Output of a DFT surrogate (not first-principles results).

MgAg/In2AsP(110) interface / ML-r2SCAN / interfacial energy per unit area (γ_int): 0.27 J m-2
orthorhombic Y3Ge4(001)/cubic germanium(100) / ML-r2SCAN+rVV10 (remark: this method failed a lab check) / work of separation: 1.82 J m-2
Rb3CeP2Se8 (P21/c) / ML-HSE06 / estimated band gap Eg: 2.74 eV
tetragonal Na2Li4Si3S9 (P4/mbm), neutral sodium vacancy, Na-rich / ML-r2SCAN+rVV10 / ΔEf: 3.71 eV
monoclinic Mn2TaSe6 (P2_1/m) / ML-r2SCAN+rVV10 / formation energy from the elements: -0.74 eV/atom
YNi2B2C (I4/mmm) / ML-r2SCAN / mean linear CTE at 300 K: 8.1 10⁻⁶/K
cubic Na4HfWSe6S (P2_13) / ML-r2SCAN+rVV10 / estimated band gap Eg: 1.72 eV
amorphous Ti69Nb28Ge3 oxide / ML-r2SCAN+rVV10 (remark: a learned potential made the glass) / mass per unit volume: 4.15 g/cm3
cubic Nb (columbium) (Im-3m), Cr in dilute solid solution / ML-r2SCAN / solution energy relative to the elemental solute: 0.41 eV
monoclinic Li2SnSe3 (Pm) / ML-r2SCAN+rVV10 / bulk modulus: 28.5 GPa
monoclinic NdY3S6 (P2_1/m), substitutional calcium on the neodymium site / an ML model of the study of a defect (r2SCAN, against HSE06's band edges, with one trapped carrier's self-interaction removed) (remark: further charges may be stable) / ΔEf of the defect at midgap under optimal growth conditions for its formation: 0.47 eV
cubic IrPS (P2_13), substitutional arsenic on the sulfur site / ML-DD-RSH-CAM (remark: further charges may be stable) / acceptor ionization energy (0/−): 0.29 eV
AlCo4Pd2Te12 (C2/m), (001) surface / an ML model of the study of adsorption in HSE06 (starting from r2SCAN's structures) / ΔE_H* (HSE06): -0.02 eV
triclinic LuAlO3 (lutetium orthoaluminate) (P-1) / ML-r2SCAN / high-frequency dielectric constant: 3.40
non-crystalline 76.1SiO2·8.7B2O3·15.2TeO2 / ML-r2SCAN (remark: a learned potential made the glass) / total dielectric constant (electronic + ionic): 4.84
monoclinic Mg2B6Te3Ru6O29 (C2), (001) surface plane / ML-r2SCAN / adsorption energy of CO calculated with the r²SCAN functional: -0.99 eV